Surrogate-model predictions

Mn2Au(110) (I4/mmm)/Sn(101) (I4_1/amd) stack | ML-predicted r2SCAN+rVV10 | work of separation: 1.8 J m-2
Ce(111) on MoSi2(110) (molybdenum disilicide structure) | ML-predicted r2SCAN+rVV10 (remark: this method has passed no lab check, and failed one on pairs that react) | work of separation: 2.9 J m-2
Cr3C2(001) (Pnma)/Ru2B3(10-10) (P6_3/mmc) stack | ML-predicted r2SCAN+rVV10 | work of separation: 5.2 J m-2
P6/mmm FeSn(20-21) on Pnma Ca2Sn(001) | ML-predicted r2SCAN+rVV10 (remark: this method failed a lab check: work of separation) | work of separation: 1.4 J m-2